Estimates for ideal, clean interfaces

At the ML-predicted r2SCAN+rVV10 level, Hf5Ge3(10-10) (P63/mcm) on a MgSe(100) (Fm-3m) substrate (remark: this method failed a lab check: work of separation) shows an ideal work of separation of 1.74 J/m2.